The numbers that follow are not calculations or measurements: all are machine-learned estimates of what the specified method would give. Some random noise has been added.

If surrogate HSE06 hybrid DFT is used for fluorine incorporated on the arsenic sublattice paired with carbon incorporated on the arsenic sublattice (F_As–C_As) in CuAu-I ordered In₀.₅Ga₀.₅As (P-4m2, No. 115, atomically ordered alloy), the resulting binding energy (positive if they attract) (between neutral defects) is 1.22 eV.
Density functional theory with surrogate HSE06 hybrid DFT puts the binding energy (positive if they attract) (between neutral defects) for a C_O-Br_O pair in beta-Ga2O3 (C2/m) at about 1.8 eV.
For interstitial Al next to interstitial H in hexagonal La2O3 (P-3m1), surrogate HSE06 hybrid DFT gives the binding energy E_b (energy cost of separating the pair) for neutral defects as 1.48 eV.
At the surrogate HSE06 hybrid DFT level, the binding energy (positive if they attract) (between neutral defects) for a missing Mo atom next to a Sb-on-Mo substitution (v_{Mo}–Sb_{Mo}) in molybdenite (moly disulfide) (P63/mmc) is 0.5 eV.
Using surrogate HSE06 hybrid DFT, we find that the binding energy (isolated defects minus complex) for neutral defects for the Sb-Ti pair (Sb_O–Ti_Be) in wurtzite BeO (P6_3mc) is about 4.26 eV.
The surrogate HSE06 hybrid DFT functional places the binding energy Eb (energy released on pairing) for neutral pair from neutral constituents for Br on O's site next to interstitial Cr in rhombohedral LaAlO3 (R-3c) at -0.5 eV.
Here the binding energy for neutral defects (positive if bound) for Be on Al's site next to S on O's site in theta-Al2O3 (C2/m) is given by surrogate HSE06 hybrid DFT as 1.7 eV.
Question: For the P$_{O}$-Sc$_{Al}$ complex in θ-Al$_{2}$O$_{3}$, what is the binding energy (positive if they attract) (between neutral defects) in surrogate HSE06 hybrid DFT? Answer: 0.2 eV.
The short answer is that the surrogate HSE06 hybrid DFT binding energy (positive if they attract) (between neutral defects) for interstitial Co next to interstitial Fe in β-Ga2O3 (C2/m) is about 0.6 eV.
The complex binding energy for neutral pair from neutral constituents (energy cost of separating the pair) that surrogate HSE06 hybrid DFT assigns to C on O's site next to interstitial vanadium in α-quartz SiO2 (P3221) is 5.9 eV.
For reference, the surrogate HSE06 hybrid DFT binding energy for neutral defects (energy cost of separating the pair) for Cl on C's site next to Cl on C's site in 4H-SiC (P63mc) is -0.13 eV.
Our surrogate HSE06 hybrid DFT estimate of the binding energy Eb (neutral pair from neutral constituents, positive if bound) for W on Si's site next to interstitial Mo in HfSiO4 (I41/amd) is 5.6 eV.
What does surrogate HSE06 hybrid DFT give for the association energy (neutral defects, > 0 is attractive) of the B_Hf-Se_O complex in zircon-type HfSiO4? 2.6 eV.
